Cd2Ga2SiAs6 (Cmc2_1, no. 36), As_i center by ML-HSE06 (remark: further charges may be stable) => trap level E_t − E_v (+1/0) 0.53 eV
Y6ScGa3Si3I8 (P1, no. 1) by ML-r2SCAN => intrinsic resistivity at 300 K 83 μΩ cm
SrPdO3 (Cmcm, no. 63) by ML-r2SCAN => formation energy per atom -1.63 eV per atom
GeSiSe3 (P21/c) by ML-r2SCAN+rVV10 => hole mass 1.14 m0
MnV4Ni2Sb2P9 (P-3, no. 147) by ML-r2SCAN => G 81 GPa
PaSbTe4 (C2/m) by ML-HSE06 => estimated bandgap energy 1.07 eV
NaHo4Ge4 (Pnma), (021) surface by ML-r2SCAN => surface energy σ 1.06 J/m²
interface between PtGa2 and Ga2AsSb(001) by ML-r2SCAN => interfacial energy per unit area (γ_int) 0.75 J/m²
film of Bi(0001) on NbN(110) (rock salt type) by ML-r2SCAN+rVV10 (remark: this method failed a lab check) => interface separation energy 1.28 J/m²
Sc3Rh4Sn (P4/mmm, no. 123) by ML-r2SCAN => compression modulus 158 GPa
amorphous Se-S-Ge-Te (31 at.% S, 23 at.% Ge and 10 at.% Te, balance Se) by ML-r2SCAN (remark: a learned potential made the glass) => static dielectric constant ε_0 7.8
zinc gallate (I-4, no. 82), O_Zn center, in the growth limit that most favours this defect by ML-r2SCAN with HSE06 band edges (remark: further charges may be stable) => midgap formation energy 5.05 eV